Crystal & Symmetry & Case & Theory & Surface energy [J/m2] \\
\hline
Zr3LiO & Cmcm & (001) surface & ML-DFT-r2SCAN & 1.63 \\
CsNbF$_6$ & No. 148 & (0001) surface & ML-r2SCAN+rVV10 & 0.18 \\